Estimates for ideal, clean interfaces

ML-predicted r2SCAN+rVV10 predicts that P4/mmm FePt(001) on P6/mmm BaAg5(0001) has an interfacial work of separation of 2.6 J m⁻².